Machine-learning estimates, not calculations

polar orthorhombic HfO2, extra, interstitial cobalt atom beside scandium replacing a hafnium atom; ML-predicted HSE06 (remark: shallow levels aren't counted); +2/+1 transition level relative to the CBM (downward) 4.24 eV